Q: What does ML-r²SCAN+rVV10 give for LiLaSeS (R3m, #160)?
A: The electron effective mass is 0.6 m_0.

Task: estimate the ML-r²SCAN with HSE06 band edges result for Sb on Si's site in Sr3Ta6Si4O26 (P-62m) (in the growth that favours it most) (remark: further charges may be stable).
Answer: defect formation energy with E$_{F}$ halfway between the VBM and CBM 0.6 eV